Estimated by a model fitted to DFT

Formula  Method  Work of separation [J/m2]
tetragonal CaO2(001)/zinc-blende AgI(100) junction  ML-estimated r2SCAN+rVV10  0.34
Fm-3m Pd(111) on P63/mcm Hf5Al3N(0001)  ML-estimated r2SCAN+rVV10  4.79
Cmcm La3TaO7(110) on P-3m1 CaZn2P2(0001)  ML-estimated r2SCAN+rVV10  1.39
orthorhombic Zr3AlN(021)/cubic La(111) junction  ML-estimated r2SCAN+rVV10  2.66